A fitted model's guesses for known or invented materials (not first-principles results).

We ran ML-r²SCAN+U on Fe$_2$VAlO$_6$ [P2$_1$/c] and found that its energy difference from the first conduction band to the next with the same spin is 0.01 eV. When EuHfScSi$_2$O$_9$ [Cc] is calculated with ML-DFT (r2SCAN), the energy difference from the first conduction band to the next with the same spin is 0.08 eV. We ran ML-DFT (r2SCAN) on Zr$_7$ReO$_{16}$ [P1] and found that its energy difference from the first conduction band to the next with the same spin is 0.11 eV. We ran ML-DFT (r2SCAN) on Re$_2$O$_7$ [P2$_1$/m] and found that its energy difference from the first conduction band to the next with the same spin is 0.01 eV. We ran ML-r²SCAN+U on Mn$_2$Zn$_2$BrCl$_7$ [P1] and found that its energy difference from the first conduction band to the next with the same spin is 0.37 eV. When Mg$_3$NiO$_4$ [R$\bar{3}$m] is calculated with ML-r²SCAN+U, the energy difference from the first conduction band to the next with the same spin is 0.04 eV. We ran ML-DFT (r2SCAN) on Ra2PuTiO6 [Fm-3m] and found that its energy difference from the first conduction band to the next with the same spin is 0.03 eV. We ran ML-DFT (r2SCAN) on Na$_3$Cu$_2$GaO$_6$ [C2/m] and found that its energy difference from the first conduction band to the next with the same spin is 0.05 eV.